Output of a DFT surrogate for possibly hypothetical materials (not calculations).

1. ScIr on β-Ga2O3(-201): ML-r²SCAN with HSE06 band edges (remark: this method failed a lab check) n-type SBH -0.26 eV
2. Pb6Br5Cl7 [Amm2]: ML-r²SCAN+rVV10 estimated energy gap 3.38 eV
3. AgTl3As2S2 [P-4m2, tetragonal], (113) facet, from the bulk band edges: ML-HSE VBM depth below vacuum 5.05 eV
4. K2MgSi5O12 [P2/c, monoclinic], V_O: ML-DD-RSH-CAM (remark: further charges may be stable) (0/-) charge transition level above the VBM 8.29 eV
5. NbOsIrZn [F-43m, cubic]: ML-r²SCAN unscreened plasma frequency 1.50 eV
6. YAs15O24 [Pm, monoclinic]: ML-r²SCAN mh 6.6 m_0
7. P63mc InN(10-10) on R3m InSe(0001), fit 2: ML-r²SCAN+rVV10 (remark: this method failed a lab check) work of separation (WoS) 0.41 J m-2
8. KYTeS [R3m, rhombohedral], temp. 300 K: ML-r²SCAN lattice thermal conductivity without isotope scattering 3.20 W/(m K)
9. Bi on amorphous ZrO2 with 2 O/nm² between them: ML-r²SCAN (remark: a learned potential made the glass; this method failed a lab check) effective work function of the metal on the dielectric 4.61 eV
10. InAl3P4 [P-43m, cubic], P_i: ML-r²SCAN with HSE06 band edges (remark: further charges may be stable) (0/-) charge transition level above the VBM 1.47 eV
11. non-crystalline Zn0.44P0.35Ga0.21O1.63: ML-r²SCAN (remark: a learned potential made the glass) dielectric constant κ (static) 8.4
12. Ge(TeO3)2 [P21/c, monoclinic], F_O: ML-r²SCAN with HSE06 band edges (remark: further charges may be stable) (0/-) charge transition level above the VBM 4.11 eV